ML estimates for known or invented materials (not first-principles results):

Formula	Space group	System	Method	Result
hexagonal LaPd2Mg (10-13) surface	P6_3/mmc	-	ML-RPBE	RPBE ΔE_ads(*H) -0.43 eV
LaNi3As2	C2/m	(11-3) surface	ML-RPBE	RPBE ΔE_ads(*Cl) -1.65 eV
orthorhombic KCu2PS4 (010) surface	Pmn2_1	-	an ML model of the study of adsorption in HSE06+D4 (starting from r2SCAN+rVV10's structures)	CO adsorption energy (HSE06+D4) -0.46 eV
Hf3ZrO4	Pm-3m	(111) surface	an ML model of the study of adsorption in HSE06 (starting from r2SCAN's structures)	hydrogen adsorption energy calculated with the HSE06 hybrid functional -0.90 eV
orthorhombic Zr5Cu8Pd5 (011) surface	C222_1	-	ML-r²SCAN	E_ads of H2O (r2SCAN) -1.04 eV
tetragonal Sc5SnS4 (101) surface	I4/m	-	ML-RPBE	*CO adsorption energy ΔE from RPBE -0.77 eV
tetragonal Th2Cu2Pt (201) surface	P4/mbm	-	an ML model of the study of adsorption in HSE06+D4 (starting from r2SCAN's structures)	ΔE_O* (HSE06+D4) -2.89 eV
Sc2Rh3Si	P63/mmc	(10-12) surface	an ML model of the study of adsorption in HSE06+D4 (starting from r2SCAN's structures)	ΔE_O* (HSE06+D4) -1.63 eV
rhombohedral Li2Tb2Ni15 (10-11) surface	R-3m	-	ML-RPBE	*CH3 adsorption energy ΔE from RPBE 0.40 eV
tetragonal Am2Ti3Mn3Sb4S16 (001) surface	P4mm	-	ML-RPBE	RPBE ΔE_ads(*O) 0.86 eV
MnGe7Te14	P3	(10-10) surface	ML-r²SCAN	E_ads of CO (r2SCAN) -0.39 eV
orthorhombic LaIrRh (110) surface	Pnma	-	ML-r²SCAN	E_ads of OOH (r2SCAN) 1.87 eV
rhombohedral Co6In (0001) surface	R-3m	-	ML-r²SCAN	adsorption energy E_ads of N at the r2SCAN level -0.06 eV
tetragonal HfIr2 (001) surface	I4/mmm	-	ML-RPBE	*OH adsorption energy ΔE from RPBE -0.14 eV
monoclinic ZnRhSiCdSb2 (221) surface	Cc	-	an ML model of the study of adsorption in HSE06 (starting from r2SCAN's structures)	sulfur adsorption energy calculated with the HSE06 hybrid functional -0.92 eV
Ni3Sn7	Im-3m	(111) surface	an ML model of the study of adsorption in HSE06+D4 (starting from r2SCAN's structures)	ΔE_N* (HSE06+D4) 1.17 eV